All values below are estimates from a machine-learned model of what the named method would give, not calculations or measurements. Some random noise has been added.

For the Ni–C complex (Ni_i–C_Zn) in zinc selenide, the binding energy for neutral defects (> 0 is attractive) expected from ML-HSE06 is 2.8 eV.
The value we adopt for the ML-HSE06 binding energy (positive if they attract) (between neutral defects) of a complex of bismuth at the oxygen position and lithium at the cerium position in ceria (CeO2) (#225) is about 5.5 eV.
In this work, the binding energy (positive if they attract) (between neutral defects) for a Se_N-Pt_Al pair in wurtzite aluminum nitride (P63mc, #186) at the ML-HSE06 level is 1.6 eV.
With the ML-HSE06 functional, the binding energy (neutral pair relative to its separate neutral parts, positive if bound) for substitutional Si on the S site with the Fe adatom as its nearest neighbour in MoS2 monolayer works out to about 2.6 eV.
Method: ML-HSE06; property: binding energy (positive if they attract) (between neutral defects); structure: an interstitial Hf atom next to N substituting for O (Hf_i–N_O) in zircon (ZrSiO4); value: 5.7 eV.
With exchange and correlation described by ML-HSE06, the binding energy (positive = bound) for neutral pair from neutral constituents for the Mo-Ti pair (Mo(B)–Tiᵢ) in cubic BAs is 2.2 eV.
Question: For the Li_i-Br_O associate in ferroelectric orthorhombic HfO2, what is the Eb (neutral defects, positive means attraction) in ML-HSE06? Answer: -0.1 eV.
Result for Zn_i–Se_O in fluorite CeO2, ML-HSE06 level, pair binding energy for neutral pair from neutral constituents (> 0 is attractive): about 0.16 eV.
Applied to Nb on Sn's site next to interstitial Co in rutile SnO2 (P42/mnm), ML-HSE06 gives the pairing energy for neutral defects (energy released on pairing) as about -0.22 eV.
Note on the hafnium-hydrogen pair (Hf_{i}–H_{C}) in 3C-SiC (F-43m): binding energy E_b (positive if bound) for neutral defects with ML-HSE06 is 4.4 eV.
For substitutional Cd on the In site neighboring substitutional Ru on the In site in bixbyite In₂O₃ (Ia3̄, no. 206), the binding energy (neutral pair from neutral constituents, isolated defects minus complex) expected from ML-HSE06 is 1.1 eV.
